{"formula": "amorphous (Al2O3)0.695(SiO2)0.203(SrO)0.102", "xc": "ML-r²SCAN+rVV10", "remark": "a learned potential made the glass", "E [GPa]": 133}
{"formula": "amorphous (HfO2)0.64(MgO)0.29(SrO)0.07", "xc": "ML-r²SCAN+rVV10", "remark": "a learned potential made the glass", "E [GPa]": 134}
{"formula": "amorphous (HfO2)0.402(TiO2)0.378(Ga2O3)0.116(Nb2O5)0.104", "xc": "ML-r²SCAN+rVV10", "remark": "a learned potential made the glass", "E [GPa]": 119}
{"formula": "amorphous (SnO2)0.545(ZnO)0.318(La2O3)0.136", "xc": "ML-r²SCAN+rVV10", "remark": "a learned potential made the glass", "E [GPa]": 104}